crystal, space group, system, functional, remark, result
Zn₂Hg₈H₂₉C₂₅O₉, No. 5, -, ML-r2SCAN+rVV10, -, valence-band hole effective mass 2.85 m_0
YSc3, Pmmn, (201) surface, ML-r²SCAN, -, γ_surf 1.20 J/m²
AgAsO₃, No. 8, -, "ML-r2SCAN+rVV10, averaged at 300 K", -, average hole effective mass 2.62 m_0
solid solution of vanadium in tungsten at a temperature of 550 K, -, -, ML-r²SCAN, -, free energy of grain boundary segregation -0.19 eV
Zn8MnAl15O32, C2/m, -, ML-HSE, -, estimated bandgap energy 2.95 eV
CrNiB₃, No. 63, (001) face, ML-GGA-PBEsol, -, work function φ 5.22 eV
ordered In₀.₂₅Al₀.₇₅N, No. 8, Va(N) center, ML-r2SCAN with HSE06 band edges, further charges may be stable, (1-/0) thermodynamic transition level above the valence band edge 3.60 eV
La2Zr3RuSn2, P4/mmm, -, ML-r²SCAN, -, shear modulus of elasticity 36.7 GPa
MgFe3Sc8O16, P-4m2, -, ML-r2SCAN+U, -, estimated bandgap energy 2.61 eV
Mg₅Fe₃H₂₀, No. 8, -, ML-r²SCAN, -, estimated bandgap energy 1.97 eV
Ti2Ge3Si, C2221, "neutral Ti vacancy, Ti-rich", ML-r²SCAN, -, E_form 3.42 eV
Co₂SbTe₂, No. 194, -, ML-r2SCAN+rVV10, -, Drude plasma energy ħΩ_p 3.65 eV
amorphous SiO₂-Al₂O₃-MgO (molar ratio 55.3:17.6:27.1), -, -, ML-HSE, a learned potential made the glass, estimated electronic band gap taking tail states into account 5.46 eV
CdIn4P4S, R3m, P on S's site, ML-DD-RSH-CAM, further charges may be stable, (1-/0) thermodynamic transition level above the valence band edge 0.07 eV
GaAs0.6875Sb0.3125/In0.875Al0.125As0.6875P0.3125 on GaAs(001), -, -, ML-HSE06+SOC, this method failed a lab check, VBO (GaAs₀.₆₈₇₅Sb₀.₃₁₂₅ relative to In₀.₈₇₅Al₀.₁₂₅As₀.₆₈₇₅P₀.₃₁₂₅) 0.39 eV
Al₃Sc(111)–BaSO₄(001) (baryte type) interface, -, -, ML-r2SCAN+rVV10 with HSE06 band edges, -, electron injection barrier 3.29 eV